Approximate values from a learned model for real and hypothetical materials.

According to ML-r2SCAN meta-GGA, ScGeO (P4/nmm) has a 700–1350 nm absorption cross section per volume of a sphere in water in the small-particle limit of 3.6 μm²/μm³.

At the ML-r2SCAN meta-GGA level, NbCrMnGaC2 (P-6m2) shows a V/N of 12 A^3/atom.

According to ML-r2SCAN meta-GGA, CrTiC (P21/c, No. 14) has a vF,rms of 2.0 ×10⁵ m/s.

At the ML-r2SCAN+U shifted to the HSE06 gap level, CrFeWS6 (P-31c) shows a predicted E_onset − Eg of 0.14 eV.

At the ML-r2SCAN meta-GGA level, Al4Pt2Mo (R-3m, No. 166) shows a ΔEf with SOC of -0.8 eV/atom.

At the ML-r2SCAN meta-GGA level, CuIr3Y2 (Ccce, No. 68) shows an elastic tensor component C12 of 129 GPa.

According to ML-r2SCAN+U shifted to the HSE06 gap, VS3O9 (Cc, No. 9) has an absorption coefficient at 589 nm from direct transitions of 0 per μm.

According to ML-r2SCAN meta-GGA, Mo4GaNa2Cs3O16 (I-42d, No. 122) has a predicted bandgap volume deformation potential αV of -0.1 eV.

At the ML-r2SCAN meta-GGA level, Au4PrPd (Amm2, No. 38) shows a vF,rms of 6.2 ×10⁵ m/s.

At the ML-r2SCAN+U+rVV10 shifted to the HSE06 gap level, GeFe2Br8 (C2/m, No. 12) shows a direct absorption onset at α = 10 μm⁻¹ of 2.3 eV.

At the ML-HSE06 hybrid DFT level, BiPOF6 (P-1) shows a predicted direct band gap of 6.8 eV.

At the ML-r2SCAN with HSE06's shift level, silicon phosphorus barium oxide glass (Si0.57P0.21Ba0.22O1.885) (remark: a learned potential made the glass; this method failed a lab check) shows a n (λ = 633 nm) of 1.56.

According to ML-r2SCAN+rVV10, Ta3B2S3 (P3m1, No. 156) has a Young's modulus of 121 GPa.

At the ML-r2SCAN meta-GGA level, TiCo3O6 (R-3, No. 148) shows a net magnetization of 0.00 Bohr magnetons per atom.

At the ML-r2SCAN+rVV10 shifted to the HSE06 gap level, C16H11Cl4KO6 (P-1, No. 2) shows a Δn(λ → ∞) of 0.27.

At the ML-r2SCAN meta-GGA level, Rb3ErP2O8 (P-3m1, No. 164) (at 300 K) shows a κL along c of 0.9 W/m·K.

At the ML-r2SCAN meta-GGA level, Ga2Pd2MgLa (P-3m1, No. 164) shows an electrical resistivity times electron MFP of 13 ×10⁻¹⁶ Ω m².

According to ML-r2SCAN shifted to the HSE06 gap, Ir2NdBa4O10 (Cmc21, No. 36) has a 589 nm refractive index of 2.0.

According to ML-r2SCAN meta-GGA, NbLi7N4 (P42/nmc, No. 137) has a me* in the ab plane of 1.0 m_e.

According to ML-r2SCAN+U, CrAgO4 (P21/m, No. 11) has a minimum lattice contribution to the thermal conductivity of 0.68 W/m·K.

At the ML-r2SCAN meta-GGA level, RbSrF3 (Pm-3m) shows a predicted bandgap volume deformation potential αV of -3.3 eV.

According to ML-r2SCAN+U, Ti4YCa3O12 (Pm, No. 6) has a universal anisotropic index of 0.08.

According to ML-r2SCAN, of the electrons alone, at long wavelengths, GaZr2TaO8 (P2/m) has an optical birefringence of 0.15.

According to ML-r2SCAN meta-GGA, LiCs2AsO4 (Cmc21, No. 36) has a square of the largest thickness-shear coupling factor k of 0 %.